These calculated values have been blurred a little, so none is exact

approximate HSE predicts that La on Al's site next to Y on Al's site in α-Al2O3 (R-3c) has a (-/0) charge transition level above the VBM of 7.87 eV. approximate HSE gives the magnesium-hydrogen pair (Mg_{Hf}–H_{i}) in monoclinic HfO2 (P21/c, No. 14) (remark: the host may rearrange around Mg_Hf–H_i(+1)) a (-/+) charge transition level above the VBM of 0.75 eV. approximate HSE predicts that hafnium-site gallium in HfZrO4 (Pc, No. 7) (ordered alloy phase) (remark: some electrons of Ga_Hf(-3) may be the host's own; the host may rearrange around Ga_Hf(-3)) has a (3-/-) charge transition level above the VBM of 4.79 eV.